BaCd on amorphous ZrO2 by ML-DFT (r2SCAN) (remark: a learned potential made the glass; this method failed a lab check) → gate electrode EWF 3.54 eV
TaSr/amorphous HfO2 by ML-DFT (r2SCAN) (remark: a learned potential made the glass; this method failed a lab check) → gate electrode EWF 3.24 eV